ML estimates for materials that may not exist.

1. hexagonal Sc3Al3CuNi4Sb3 in P6_3/mmc: ML-r2SCAN meta-GGA electronic density of states at the Fermi level N(E_F) 0.327 per eV per atom
2. Mg2(OH)3Cl in Pnma: ML-HSE06+D3 net magnetization 0.000 Bohr magnetons per atom
3. tetragonal PuIr2P2 in P4/nmm, neutral P vacancy (V_P), P-rich: ML-r2SCAN meta-GGA formation energy of the unrelaxed defect 2.58 eV
4. trigonal SnSe2 (0001)/cubic CsH (100) interface: ML-r2SCAN+rVV10 with HSE06 band edges conduction band discontinuity ΔE_c (positive if higher in SnSe2) -2.67 eV